We used a machine-learned model to estimate what the named method would give for every value below; these are not calculations or measurements. Some random noise has been added.

According to ML-estimated r2SCAN+rVV10, the relaxed separation work for W(110) on ZnO(10-10) (wurtzite structure) with N at a coverage of 0.43 ML trapped beneath the film (remark: this method failed a lab check: a work of adhesion's change between two substrates) equals about 1.5 J/m².
ML-estimated r2SCAN | the Pd(001)/B-ended CuAl2-type Mo2B(001) interface after the addition of an amount of Cl equivalent to 0.56 ML (remark: not checked against measurements) | relaxed work of separation (cost per unit area of detaching the film, with the impurity on the more favourable face) | about 0.4 J/m2
Property: relaxed film-substrate work of separation; system: the Cr(110)/Ti-ended Ti5Si3(0001) (Mn5Si3 structure) stack with 2.1e14 N atoms per square centimetre between the layers (remark: this method has passed no lab check, and failed one on pairs that react); ML-estimated r2SCAN+rVV10 value: 2.52 J/m².
The ML-estimated r2SCAN+rVV10 result for the film-substrate work of separation (including relaxation, with the impurity remaining on the surface where it is more stable) of the Cu(111)/cuprite-type Cu2O(111) interface after the addition of 0.81 ML of S (remark: this method failed a lab check: a work of adhesion's change between two substrates) is 0.71 J/m2.
For Au(111) on CoSi(110) (FeSi structure) with S impurities at 4.9e14 cm⁻² where the two meet (remark: not checked against measurements), the ML-estimated r2SCAN relaxed separation energy per unit area is 0.68 J/m2.
Note on Pt(111) deposited over 0.38 ML of B on MgGa2O4(001) (spinel structure) (remark: not checked against measurements): relaxed separation energy per unit area with ML-estimated r2SCAN is 1.68 J/m2.
The value we adopt for the ML-estimated r2SCAN+rVV10 relaxed work of separation (cost per unit area of detaching the film, with the impurity on the more favourable face) of Ag(111) bonded to Ta-ended TaB2(0001) (aluminium diboride structure) with S impurities at 6.9e14 cm⁻² in between (remark: this method has passed no lab check, and failed one on pairs that react) is 1.1 J/m2.
In the case of the Al3Sc(111)/α-cristobalite-type SiO2(001) stack with F impurities at 1.3e15 cm⁻² between the layers (remark: this method failed a lab check: a work of adhesion's change between two substrates), the interfacial work of separation from ML-estimated r2SCAN+rVV10 is 1.5 J/m².
As for the Rh(001)/CaTiO3(100) (orthorhombic perovskite structure) interface with 12.3 H atoms per square nanometre (remark: this method failed a lab check: a work of adhesion's change between two substrates), the relaxed separation work with ML-estimated r2SCAN+rVV10 comes out at about 0.8 J/m².
Based on ML-estimated r2SCAN+rVV10, the relaxed work of separation for the La(111)/W-ended WC(0001) (tungsten carbide structure) stack with 12.5 Mg atoms per square nanometre between the layers (remark: this method has passed no lab check, and failed one on pairs that react) is estimated at 1.8 J/m².
The ML-estimated r2SCAN+rVV10 functional places the separation energy per unit area (after relaxation, impurity kept on the side that minimizes the energy) for a layer of Cu3Au(111) on a substrate of rock salt-type SrO(001) with B at an areal density of 10.6 nm^-2 sandwiched between them (remark: this method failed a lab check: a work of adhesion's change between two substrates) at about 2.0 J/m2.
